CdClO2Sm (Pnma) by ML-HSE06+D3 (remark: 4f levels left out) → estimated least direct gap 4.29 eV